These calculated values have been blurred a little, so none is exact

crystal & system & theory & remark & result \\
\hline
wurtzite AlN & 1NN complex of Hf occupying one Al site with the Ga-on-Al substitution & approximate HSE06 & - & fixed-charge binding energy for Ga_Al(0) + Hf_Al(-1) → Ga_Al–Hf_Al(-1) 0.43 eV \\
4H-SiC & Sc_Si substitutional defect paired with an empty Si lattice site at nearest-neighbour distance & approximate HSE06 & Sc_Si–v_Si(-3) can rearrange into a lower defect; Sc_Si–v_Si can rearrange into a lower defect; v_Si can rearrange into a lower defect & energy gain upon Sc_Si(-1) + v_Si(-2) → Sc_Si–v_Si(-3) -0.75 eV \\